Estimates from a network trained on simulations (not first-principles results)

Q: What does ML-r2SCAN with HSE06 band edges give for substitutional Ni on the Zn site in copper zinc aluminum sulfide (CuZn2AlS4) in I-42m (in the growth that favours it most) (remark: further charges may be stable)?
A: The formation energy (EF = Eg/2) is 0.20 eV.